Surrogate-model predictions

With ML-r2SCAN+rVV10, we obtain for Os (0001) on top of zinc blende-type BN (110) (remark: this method failed its lab check) a work of separation of 2.35 J/m². With ML-r2SCAN+rVV10, we obtain for Pbcn Mo2C(101) on I4/mcm Mo5Si3(110) a work of separation of 4.24 J/m². With ML-r2SCAN+rVV10, we obtain for orthorhombic VB (001) on a cubic Xe (111) substrate (remark: this method failed a lab check: work of separation) a work of separation of 0.26 J/m². Calculations on cubic Co2FeAl (110) on a hexagonal MoC (10-10) substrate with ML-r2SCAN+rVV10 yield a work of separation of 4.87 J/m². With ML-r2SCAN+rVV10, we obtain for hexagonal Hf (0001) on a cubic Mg2Ge (111) substrate (remark: this method failed a lab check: work of separation) a work of separation of 1.72 J/m². Calculations on orthorhombic NiSi (011) on a hexagonal C (0001) substrate with ML-r2SCAN+rVV10 yield a work of separation of 0.35 J/m². Calculations on tetragonal BaNb4O6 (001) on a tetragonal Hf5Te4 (110) substrate with ML-r2SCAN+rVV10 yield a work of separation of 1.09 J/m². With ML-r2SCAN+rVV10, we obtain for Im-3m Na(110) on P6/mmm LaGa2(10-11) a work of separation of 0.95 J/m². With ML-r2SCAN+rVV10, we obtain for tetragonal Pd4Se (100) on a tetragonal Ca3BN3 (110) substrate (remark: this method failed a lab check: work of separation) a work of separation of 1.97 J/m². With ML-r2SCAN+rVV10, we obtain for Pm-3n Mo3Ge(111) on Fd-3m TiW(111) [bcc (111)] a work of separation of 4.71 J/m². With ML-r2SCAN+rVV10, we obtain for V (110) on top of ZnGa2O4 (001) (remark: this method failed a lab check: a work of adhesion's change between two substrates) a work of separation of 2.49 J/m². With ML-r2SCAN+rVV10, we obtain for cubic Au (110) on an orthorhombic Sr3SiO (100) substrate (remark: this method failed a lab check: work of separation) a work of separation of 2.41 J/m². Calculations on Pm-3m BaNbO3(100) on Pnma LaYO3(100) with ML-r2SCAN+rVV10 (remark: this method failed a lab check: work of separation) yield a work of separation of 1.39 J/m². Calculations on orthorhombic Cr3C2 (001) on a tetragonal BaWO4 (001) substrate with ML-r2SCAN+rVV10 (remark: this method failed a lab check: work of separation) yield a work of separation of 1.68 J/m². With ML-r2SCAN+rVV10, we obtain for Fm-3m TbTe(100) on I4/m Nb4N5(001) a work of separation of 1.15 J/m². Calculations on cubic Ca (111) on a trigonal TiSe2 (0001) substrate with ML-r2SCAN+rVV10 yield a work of separation of 2.01 J/m².